Estimates for ideal, clean interfaces

With ML-estimated r2SCAN+rVV10, we obtain for Ag(111) grown on ZrS(001) an ideal work of separation (W_sep) of 0.91 J/m^2. Calculations on FeAl3Si2(001) grown on tetragonal YSi2(001) with ML-estimated r2SCAN+rVV10 yield an ideal work of separation (W_sep) of 2.38 J/m^2. Calculations on P4/mmm TiAlN2(001) [rock salt (100)] on P-62m SrAs(10-10) with ML-estimated r2SCAN+rVV10 (remark: this method failed a lab check: work of separation) yield an ideal work of separation (W_sep) of 1.14 J/m^2. Calculations on Ga(001) grown on Bi2O2Se(103) with ML-estimated r2SCAN+rVV10 (remark: this method failed a lab check: work of separation) yield an ideal work of separation (W_sep) of 0.84 J/m^2. With ML-estimated r2SCAN+rVV10, we obtain for Mo(100) grown on cubic ZnS(110) (remark: this method failed a lab check: work of separation) an ideal work of separation (W_sep) of 2.32 J/m^2. Calculations on Fm-3m Li2S(111) on Fm-3m HfO2(110) with ML-estimated r2SCAN+rVV10 yield an ideal work of separation (W_sep) of 1.38 J/m^2. With ML-estimated r2SCAN+rVV10, we obtain for C2/m TaSb2(20-1) on R3m NiS(10-11) an ideal work of separation (W_sep) of 1.24 J/m^2. Calculations on the Mo2N(100) (anti-anatase type)/La(111) interface with ML-estimated r2SCAN+rVV10 (remark: this method has passed no lab check, and failed one on pairs that react) yield a separation work of 2.56 J/m^2. With ML-estimated r2SCAN+rVV10, we obtain for Immm Nb3B4(001) on Im-3m Nb(110) an ideal work of separation (W_sep) of 4.23 J/m^2. Calculations on Cr(100) grown on ZrMo2(110) with ML-estimated r2SCAN+rVV10 yield an ideal work of separation (W_sep) of 3.86 J/m^2. Calculations on Ru5Si3(100) grown on Mo(110) with ML-estimated r2SCAN+rVV10 yield an ideal work of separation (W_sep) of 5.3 J/m^2. Calculations on ZrMo2(110) grown on LaN(100) with ML-estimated r2SCAN+rVV10 (remark: this method failed a lab check: work of separation) yield an ideal work of separation (W_sep) of 2.57 J/m^2. With ML-estimated r2SCAN+rVV10, we obtain for HfSi2(001) grown on Ti3Al(10-10) an ideal work of separation (W_sep) of 3.99 J/m^2. With ML-estimated r2SCAN+rVV10, we obtain for P6/mmm LaZn5(0001) on P2/c InTaO4(010) (remark: this method failed a lab check: work of separation) an ideal work of separation (W_sep) of 1.83 J/m^2. Calculations on Nb3Au(100) grown on ZnGa2S4(100) with ML-estimated r2SCAN+rVV10 (remark: this method failed a lab check: work of separation) yield an ideal work of separation (W_sep) of 2.36 J/m^2. Calculations on PtSi(011) grown on Ti2Se(010) with ML-estimated r2SCAN+rVV10 yield an ideal work of separation (W_sep) of 2.99 J/m^2. With ML-estimated r2SCAN+rVV10, we obtain for TaNi3(001) grown on Ta2Se3(10-1) an ideal work of separation (W_sep) of 1.7 J/m^2. With ML-estimated r2SCAN+rVV10, we obtain for LaNbO4(22-1) grown on YOF(01-12) an ideal work of separation (W_sep) of 1.7 J/m^2. Calculations on TiSi2(021) [Cmcm] grown on Y2O3(110) with ML-estimated r2SCAN+rVV10 (remark: this method failed a lab check: work of separation) yield an ideal work of separation (W_sep) of 1.51 J/m^2. Calculations on BaAgSb(0001) grown on Bi2Se3(0001) with ML-estimated r2SCAN+rVV10 yield an ideal work of separation (W_sep) of 0.52 J/m^2. Calculations on Mo2C(010) grown on Mg3Sb2(0001) with ML-estimated r2SCAN+rVV10 (remark: this method failed a lab check: work of separation) yield an ideal work of separation (W_sep) of 2.39 J/m^2. With ML-estimated r2SCAN+rVV10, we obtain for the CaTiO3(100) (orthorhombic perovskite type)/Cu3Au(111) interface (remark: this method failed a lab check: a work of adhesion's change between two substrates) a separation work of 0.83 J/m^2. With ML-estimated r2SCAN+rVV10, we obtain for Mo(111) grown on TlInS2(0001) (remark: this method failed a lab check: work of separation) an ideal work of separation (W_sep) of 1.32 J/m^2. With ML-estimated r2SCAN+rVV10, we obtain for V3Sb(100) grown on SrO2(001) (remark: this method failed a lab check: work of separation) an ideal work of separation (W_sep) of 5.51 J/m^2. Calculations on Cr5B3(001) grown on Ba4Sb2O(001) with ML-estimated r2SCAN+rVV10 (remark: this method failed a lab check: work of separation) yield an ideal work of separation (W_sep) of 1.84 J/m^2. With ML-estimated r2SCAN+rVV10, we obtain for HfW2(111) grown on Lu(0001) an ideal work of separation (W_sep) of 4.17 J/m^2. Calculations on Ag(110) grown on Mo3Ga(111) with ML-estimated r2SCAN+rVV10 yield an ideal work of separation (W_sep) of 2.89 J/m^2. With ML-estimated r2SCAN+rVV10, we obtain for P63/mcm Zr5Al3C(10-10) on Cmc21 Bi2GeO5(100) (remark: this method failed a lab check: work of separation) an ideal work of separation (W_sep) of 3.54 J/m^2. Calculations on Sr(0001) grown on cubic TaN(100) with ML-estimated r2SCAN+rVV10 yield an ideal work of separation (W_sep) of 1.19 J/m^2. With ML-estimated r2SCAN+rVV10, we obtain for BaPd(010) grown on LuPd(110) an ideal work of separation (W_sep) of 1.48 J/m^2. With ML-estimated r2SCAN+rVV10, we obtain for RuAs2(010) grown on MgMoN2(10-10) an ideal work of separation (W_sep) of 1.76 J/m^2. Calculations on P6/mmm AlB2(10-11) on Fd-3m C(110) with ML-estimated r2SCAN+rVV10 (remark: this method failed a lab check: work of separation) yield an ideal work of separation (W_sep) of 4.04 J/m^2.